ML-r2SCAN with hybrid band edges predicts that amorphous Hf0.7Sn0.3O2 on Si (remark: a learned potential made the glass; this method failed a lab check) has an electron barrier of 0.6 eV.
ML-r2SCAN with hybrid band edges gives amorphous Si0.6Hf0.4O1.45N0.36 on 4H-SiC (remark: a learned potential made the glass; this method failed a lab check) an electron barrier of 1.6 eV.
ML-r2SCAN with hybrid band edges gives the a-Fe0.7Mg0.3O1.35/GaN heterojunction (remark: a learned potential made the glass; this method failed a lab check) an electron barrier of 1.0 eV.
ML-r2SCAN with hybrid band edges gives the a-Zr0.9B0.1O1.95/GaN heterojunction (remark: a learned potential made the glass; this method failed a lab check) an electron barrier of 1.4 eV.